Surrogate-model predictions

{"formula": "Pnma ZrGe(110) on P-43m Cu3NbSe4(110)", "xc": "ML-estimated r2SCAN+rVV10", "remark": "this method failed a lab check: work of separation", "work of separation [J/m²]": 1.7}
{"formula": "YIr₂(110) (Fd3̄m) on HfW₂(110) (Fd3̄m)", "xc": "ML-estimated r2SCAN+rVV10", "work of separation [J/m²]": 6.2}
{"formula": "aluminum(001)–zirconia(111) (baddeleyite structure) interface", "xc": "ML-estimated r2SCAN+rVV10", "remark": "this method failed a lab check: a work of adhesion's change between two substrates", "work of separation [J/m²]": 1.1}
{"formula": "magnesium antimonide (011̄1) (P3̄m1) on indium monoselenide (0001) (P6̄m2)", "xc": "ML-estimated r2SCAN+rVV10", "work of separation [J/m²]": 0.1}
{"formula": "SRO(010) (Pnma) on Si₃Ge(210) (P4̄m2) [diamond structure (310)]", "xc": "ML-estimated r2SCAN+rVV10", "remark": "this method failed a lab check: work of separation", "work of separation [J/m²]": 2.6}
{"formula": "gallium arsenide (110) (F4̄3m) on radium fluoride (111) (Fm3̄m)", "xc": "ML-estimated r2SCAN+rVV10", "work of separation [J/m²]": 0.7}
{"formula": "molybdenum disilicide (001) (I4/mmm) on zinc metastannate (112̄0) (R3c)", "xc": "ML-estimated r2SCAN+rVV10", "remark": "this method failed a lab check: work of separation", "work of separation [J/m²]": 2.8}
{"formula": "Fm-3m LiH(100) on Fm-3m KCl(100)", "xc": "ML-estimated r2SCAN+rVV10", "work of separation [J/m²]": 0.2}
{"formula": "Zr₃Ge(100) (P4₂/n) on scandium monogermanide (111) (Cmcm)", "xc": "ML-estimated r2SCAN+rVV10", "work of separation [J/m²]": 2.5}
{"formula": "Immm V3B4(110) on Pm-3m NbO(100)", "xc": "ML-estimated r2SCAN+rVV10", "work of separation [J/m²]": 5}
{"formula": "P63/mmc Mg(10-11) on I4/mmm MoSi2(101)", "xc": "ML-estimated r2SCAN+rVV10", "work of separation [J/m²]": 2.3}
{"formula": "Pm-3m YZn(111) on Pm-3m CsBr(100)", "xc": "ML-estimated r2SCAN+rVV10", "remark": "this method failed a lab check: work of separation", "work of separation [J/m²]": 0.5}
{"formula": "rhodium(001)–B-terminated molybdenum diboride (0001) (rhombohedral molybdenum diboride structure) interface", "xc": "ML-estimated r2SCAN+rVV10", "remark": "this method has passed no lab check, and failed one on pairs that react", "work of separation [J/m²]": 5.1}
{"formula": "P63/mmc ZrNi3(10-10) on P-3m1 Ni2In3(0001)", "xc": "ML-estimated r2SCAN+rVV10", "work of separation [J/m²]": 2.8}
{"formula": "P-6m2 MoP(10-10) on P2/c InNbO4(010)", "xc": "ML-estimated r2SCAN+rVV10", "remark": "this method failed a lab check: work of separation", "work of separation [J/m²]": 1}
{"formula": "copper gallium diselenide (101) (I4̄2d) on germanium(110) (Fd3̄m)", "xc": "ML-estimated r2SCAN+rVV10", "work of separation [J/m²]": 1.1}